* Ag2 Ge1 S3 (P2₁/c, No. 14), (104̄) slab: ML-r2SCAN+rVV10 surface energy 0.43 J/m2
* non-crystalline Ni₀.₈₅Ta₀.₀₇P₀.₀₈: ML-r2SCAN (remark: a learned potential made the glass; the modulus is about 15% above a fully relaxed glass's) Young's modulus 129 GPa
* barium nickel fluoride BaNi₂F₆ (Pnma, No. 62): ML-r2SCAN+U+rVV10 predicted band gap 5.03 eV
* cadmium zirconium oxide Cd₂ZrO₄ (P4₁22, No. 91), migration of the Cd interstitial, ion charge: 2, path: the easiest: ML-r2SCAN on a learned potential's paths migration barrier 0.18 eV
* N3 Sc4 Si1 (P6₃/mmc, No. 194), (101̄0) slab: ML-RPBE adsorption energy of O by RPBE -2.07 eV
* VRh₄Pt intermetallic (Cmmm, No. 65), (010) slab: ML-r2SCAN surface energy 2.27 J/m2
* lithium iridium hydride Li₃IrH₆ (P3̄1m, No. 162): ML-r2SCAN (remark: without LO-TO splitting) highest zone-center phonon 2140 cm-1
* single-layer PtSe₂/CuZn(110) interface: ML-r2SCAN+rVV10 unrelaxed work of separation 0.92 J/m²
* SiLaOxNy glass (Si:La = 72:28, O:N = 79:21): ML-r2SCAN (remark: a learned potential made the glass) formation energy -2.72 eV/atom
* PbZrₓHf₁₋ₓO₃ (x = 0.5)/PbZrO₃ heterojunction grown on PbSn₀.₇₅Ti₀.₂₅O₃(001): an ML model of a dielectric-dependent hybrid + spin-orbit coupling (remark: this method failed a lab check) hole barrier from the first layer into the second -0.03 eV
* yttrium vanadium germanide Y₆VGe (Amm2, No. 38): ML-r2SCAN predicted band gap 0.00 eV
* Pd3Sn on Ge(110): ML-r2SCAN with HSE06 band edges (remark: this method failed a lab check) electron barrier 0.58 eV